| Compound | Space group | Case | Method | Remark | Result |
|---|---|---|---|---|---|
| Y₃CuGeS₇ | P6₃, #173 | neodymium on the copper site, in the growth that favours it most | ML-r2SCAN with HSE06 band edges | further charges may be stable | formation energy with the Fermi level at midgap 2.7 eV |
| orthorhombic GdYS3 | Pnma | point defect V_S^×, μ_S at the S-rich limit | ML-r2SCAN | - | defect formation enthalpy ΔH_f 3.8 eV |
| tetragonal CsIn3 | I-4m2 | - | ML-r2SCAN | - | formation energy -0.3 eV atom⁻¹ |
| LiTaO3(11-20) contacted by CoGa(110) | - | - | ML-r2SCAN+rVV10 with HSE06 band edges | this method failed a lab check | electron Schottky barrier 1.2 eV |